According to ML-r²SCAN with HSE06's shift, a-Al0.52Si0.28La0.2OxNy (N/(N+O) = 0.39) (remark: a learned potential made the glass; this method failed a lab check) has a predicted optical band gap Eg from the Tauc plot of 4.65 eV.
According to ML-DD-RSH-CAM, the point defect O_P in PtP2 (Pa-3) (remark: further charges may be stable) has a trap level Et − Ev (0/1−) of 1.10 eV.
At the ML-r²SCAN+rVV10 level, the (021) surface of ZrSe2Br5 (C2/m) shows a γ_surf of 0.16 J/m².
According to an ML model of a learned potential, amorphous silicon-antimony-sulfur (25 at.% Si, 14 at.% Sb and 61 at.% S) has a density ρ of 2.30 g/cc.